ML estimates for materials that may not exist (not calculations):

BeY4Nb6Pb4C8 (space group P2/m, No. 10) by ML-DFT-r2SCAN => bulk modulus 104 GPa